Machine-learned estimates follow: all values approximate what the named method would give, and none is a calculation or measurement. Some random noise has been added.

With ML-predicted DFT-r2SCAN, the relaxed adhesion energy (work per area to split the interface, minimized over which surface keeps the impurity) for the Au (001)/Hf-ended SrHfO3 (101) (orthorhombic perovskite type) stack with 0.62 ML of H between the layers (remark: not checked against measurements) is 0.43 J m⁻².
ML-predicted r2SCAN+rVV10 predicts the impurity-modified work of separation for Sn (100) deposited over H at a coverage of 1.08 ML on Al2O3 (0001) (corundum structure) (remark: this method failed a lab check: a work of adhesion's change between two substrates) to be about 0.29 J m⁻².
The ML-predicted DFT-r2SCAN functional places the impurity-modified work of separation for the Sc (0001)/TaN-ended Ta2N (11-21) (ε-Fe2N type) interface after the addition of P impurities at 2.9e14 cm⁻² (remark: not checked against measurements) at 3.2 J m⁻².
Going by ML-predicted DFT-r2SCAN, the interfacial work of separation (both surfaces relaxed, impurity retained by the one that binds it more strongly) for the Tl (0001)/Ti-ended Ti2AlC (0001) (211 MAX type) boundary decorated with Cl impurities at 1.1e15 cm⁻² (remark: not checked against measurements) should be 0.2 J m⁻².
For the relaxed separation work (lower of the values for leaving the impurity on the film or on the substrate) for the Mg (0001)/Mo2C (111) (ζ-Fe2N type) interface after the addition of C at 6.1 atoms per nm² (remark: this method has passed no lab check, and failed one on pairs that react), the ML-predicted r2SCAN+rVV10 value is 3.4 J m⁻².
Density functional theory with ML-predicted r2SCAN+rVV10 puts the relaxed interfacial work of separation for RuAl (110)/CaF2 (110) (fluorite type) with 8.4 atoms of C per square nanometre between film and substrate (remark: this method failed a lab check: a work of adhesion's change between two substrates) at about 0.4 J m⁻².
ML-predicted r2SCAN+rVV10 | a layer of Re (0001) on a substrate of MoSi2 (001) (molybdenum disilicide type) with S at an areal density of 12.6 nm^-2 sandwiched between them (remark: this method has passed no lab check, and failed one on pairs that react) | work of adhesion (energy per area to part the interface into relaxed surfaces, leaving the impurity where the energy is lower) | 0.9 J m⁻²
